Machine-learning estimates, not calculations

| Compound | Functional | Remark | Ideal work of separation [J/m²] |
|---|---|---|---|
| cubic LaRu2(110)/hexagonal magnesium(0001) interface | estimated r2SCAN+rVV10 | - | 2.38 |
| I-43d Y2C3(100) on Fm-3m Fe3Al(100) | estimated r2SCAN+rVV10 | - | 3.21 |
| cubic cobalt aluminide (111)/trigonal zirconium ditelluride (0001) interface | estimated r2SCAN+rVV10 | - | 2.32 |
| tetragonal Nb5Te4(110)/zinc-blende boron nitride (100) interface | estimated r2SCAN+rVV10 | this method failed a lab check: work of separation | 1.25 |
| hexagonal LaZn5(10-10)/monoclinic lanthanum niobate (110) interface | estimated r2SCAN+rVV10 | this method failed a lab check: work of separation | 1.02 |
| Cmcm ZrSi2(021) on I4/mmm Mn2Au(110) | estimated r2SCAN+rVV10 | - | 2.52 |
| Pm-3m NdZn(110) on R-3m PdCoO2(0001) | estimated r2SCAN+rVV10 | - | 4.48 |
| Im-3m K(111) on Fd-3m Si(111) | estimated r2SCAN+rVV10 | this method failed a lab check: work of separation | 1.37 |
| D8m pentatungsten trisilicide (101)/Cu3Au-type HfIr3(111) interface | estimated r2SCAN+rVV10 | - | 4.98 |
| Pnma Pt3Ge2(100) on P63mc CdSe(11-20) | estimated r2SCAN+rVV10 | this method failed a lab check: work of separation | 1.58 |
| orthorhombic tungsten ditelluride (001)/trigonal magnesium chloride (0001) interface | estimated r2SCAN+rVV10 | this method failed a lab check: work of separation | 0.2 |
| Sr-terminated strontium molybdate(IV) (001) with a lanthanum(111) overlayer | estimated r2SCAN+rVV10 | this method has passed no lab check, and failed one on pairs that react | 1.46 |